{"compound": "GaBe2Ti2 (102)", "space_group": "P4/mbm", "method": "ML-r2SCAN", "work function φ [eV]": 4.3}
{"compound": "Y(0001)/V-ended V3Si(001) (A15 type)", "method": "ML-r2SCAN+rVV10", "remark": "this method failed a lab check", "work of separation (WoS) [J m⁻²]": 3.1}